Estimates, from a fitted model

Columns: ML-estimated hardness H [gigapascals]; ML-estimated Debye temperature θ_D [K]; ML-estimated elastic modulus E [gigapascals]; ML-estimated shear modulus [GPa]
OsSb2Se5 | 1.59 167 44.0 17.3
CGe | 24.4 741 368 164
Ta0.98Zr0.02N0.927 | 27.4 459 476 197
K3N20 | 1.04 276 25.6 10.1
GeHf5N2 | 11.8 317 262 103
CuNa | 0.64 208 23.9 9.6
CoRuO | 6.4 421 213 81
In2PbS2Te2 | 1.15 172 41.2 16.3
Eu4OSb2 | 2.89 210 71 29.0
PdP | 6.1 295 134 48.0
Fe0.9Ni0.1As | 8.0 408 199 80
Cu0.16Ag1.84Se | 0.485 156 36.6 13.6
Ta0.02W0.98B | 30.1 549 529 213
orthorhombic Cd0.96Zn0.04Sb (Pbca, #61) | 1.58 182 54 20.6
CuGd2KSe4 | 2.11 218 62 24.5
Mn0.75Zr0.27Te2 | 1.63 186 49.2 20.6